According to ML-r2SCAN+rVV10, a trigonal BaMg2P2 (10-11)/cubic germanium (110) stack (remark: this method failed a lab check) has a work of separation of 0.75 J/m².
According to ML-r2SCAN+rVV10 with HSE06 band edges, a film of rhombohedral germanium telluride (11-20) on rhombohedral Bi2GeTe4 (0001), fit 2 has a valence offset (film less substrate) of 0.51 eV.
At the ML-r2SCAN+rVV10 level, a tetragonal strontium tungstate (112)/cubic YNiSb (110) stack (remark: this method failed a lab check) shows a work of separation of 1.11 J/m².
At the ML-HSE06 with spin–orbit coupling level, the indium antimonide/Hg0.4375Mg0.5625Te interface (substrate: InSb(001)) (remark: this method failed a lab check) shows an electron barrier from the first layer into the second of 0.44 eV.
At the ML-DFT-HSE06 level, a (110)-oriented surface of LaBi2S4I (space group I4mm) (from the bulk band edges) shows an ionization energy of 6.07 eV.
At the ML-DFT-r2SCAN level, the zinc beryllium selenide ZnBeSe2 (space group C2/c) shows a mean lattice thermal conductivity with one isotope of each element at 300 K by the Boltzmann equation in r2SCAN of 6.8 W/(m K).
According to ML-r2SCAN+rVV10 with HSE06 band edges, a Tb_Sb center in CuSbS2 (space group Pnma) (in the growth that favours it most) (remark: further charges may be stable) has a formation energy with Fermi level in mid gap of 0.94 eV.
According to ML-DFT-r2SCAN, Ca2GaSi2S5 (space group Pca21) has an electronic permittivity by r2SCAN of 6.19.
At the ML-DFT-HSE06 level, KAgMnSe2 (space group P3m1) shows an estimated band gap of 1.87 eV.
According to ML-DFT-PBEsol, the (0001) surface of BaNb3S6 (space group P63/mcm) has a work function of 1.60 eV.
According to ML-DFT-r2SCAN, Y2Ga2AgBiTe8 (space group P-1) has an electronic permittivity by r2SCAN of 10.4.
At the ML-HSE06 with spin–orbit coupling level, Al0.6875Ga0.3125As/Al0.25Ga0.75As on AlSb(001) (remark: this method failed a lab check) shows a hole barrier from the first layer into the second of -0.22 eV.